Estimated by a model fitted to DFT

We ran ML-estimated r2SCAN+rVV10 on rhombohedral B13C2(0001) covered by bcc Na(111) and found that its separation work is 1.99 J m-2.

When hexagonal Hf(10-11) covered by hexagonal Ti2AlC(0001) is calculated with ML-estimated r2SCAN+rVV10, the separation work is 3.95 J m-2.

When Fm-3m Pt(110) on Pnma Sr2Sn(001) is calculated with ML-estimated r2SCAN+rVV10 (remark: this method failed a lab check: work of separation), the separation work is 3.03 J m-2.

We ran ML-estimated r2SCAN+rVV10 on R-3m KDyS2(10-14) on Fm-3m GeTe(100) and found that its separation work is 0.71 J m-2.